Compound & Symmetry & Case & Functional & Remark & Electron affinity (EA) [eV] \\
\hline
Dy$_2$WO$_6$ (120) surface & P2$_1$2$_1$2$_1$ & from the bulk band edges & ML-DFT-HSE06 & 4f levels left out & 3.0 \\